Machine-learning estimates, not calculations

crystal & functional & remark & work of interfacial separation [J/m2] \\
\hline
cesium hexachloroplatinate (110) with a zirconium dihydride (101) overlayer & ML-r2SCAN+rVV10 & this method failed a lab check: work of separation & 1 \\
cubic NaCl(100) with a chalcopyrite-type CuPN$_{2}$(101) overlayer & ML-r2SCAN+rVV10 & - & 0.7 \\
orthorhombic LiC(101) with a hexagonal AlN(0001)A overlayer & ML-r2SCAN+rVV10 & - & 1.3 \\
monoclinic Cu$_{2}$SiS$_{3}$(010) with a cubic TiPtGe(110) overlayer & ML-r2SCAN+rVV10 & - & 1.7 \\
kesterite Cu$_{2}$ZnSnS$_{4}$(100) with a tetragonal Zr$_{3}$Ge(100) overlayer & ML-r2SCAN+rVV10 & this method failed a lab check: work of separation & 3.2 \\
P42/mnm MoO2(001) on I-42m Zr3GeO8(001) & ML-r2SCAN+rVV10 & this method failed a lab check: work of separation & 2.7 \\
hexagonal Si$_{3}$N$_{4}$(10$\bar{1}$0) with a cubic PbTiO$_{3}$(100) overlayer & ML-r2SCAN+rVV10 & - & 2.7 \\
I4/mmm SrGa4(112) on Cc Cu2GeS3(010) & ML-r2SCAN+rVV10 & this method failed a lab check: work of separation & 1.1 \\
cubic BeSe(111)A with a cubic HfO$_{2}$(111) overlayer & ML-r2SCAN+rVV10 & - & 1.8 \\
I4/mmm Gd2BiO2(101) on P6/mmm TiB2(10-12) & ML-r2SCAN+rVV10 & - & 2.4 \\
tetragonal BaNb$_{4}$O$_{6}$(001) with a tetragonal CoSn$_{2}$(101) overlayer & ML-r2SCAN+rVV10 & - & 1 \\
anti-ThCr2Si2-type Gd$_{2}$BiO$_{2}$(001) with a tetragonal ZrH$_{2}$(101) overlayer & ML-r2SCAN+rVV10 & - & 1.8 \\